Calculated results with some random noise added

We ran approximate HSE06 on a V_O vacancy beside a F atom occupying an O site in hexagonal La2O3 and found that its -2/-3 transition level relative to the CBM (downward) is 0.05 eV.
When Si occupying one C site adjacent to a vacancy on the C sublattice in 4H-SiC is calculated with approximate HSE06 (remark: Si_C–v_C can rearrange into a lower defect), the distance of the 0/-1 level below the conduction band is 0.59 eV.